Approximate values from a learned model for materials that may not exist (not first-principles results).

Calculations on HfPt6Sn (P4/mmm) with ML-r²SCAN yield a plasma frequency of 2.1 eV. With ML-r²SCAN, we obtain for Lu2Cu5Sn2Te5 (P2/m) a plasma frequency of 2.5 eV.